Approximate values from a learned model for possibly hypothetical materials (not simulated directly).

crystal; space group; theory; predicted E_gap [eV]
F5 H9 N2 Se2 Si14; No. 4; ML-r2SCAN+rVV10; 2.1
K3NpZr2S6; C2/m; ML-DFT (r2SCAN); 0.0
O4 Sb1 Ta1; No. 148; ML-r2SCAN+rVV10; 3.1
ordered Ba0.75Sr0.25Sc2O2; No. 6; ML-DFT (r2SCAN); 0.0
Y5RuIr2; Pbam; ML-DFT (r2SCAN); 0.0
ordered Ta0.5Nb1.5Mn2Si2Ni; No. 164; ML-DFT (r2SCAN); 0.0
manganese platinum iridium oxide (MnPtIrO6); No. 163; ML-r2SCAN+U; 0.0
Sr11Pb4W3N12; R3; ML-r2SCAN+rVV10; 1.1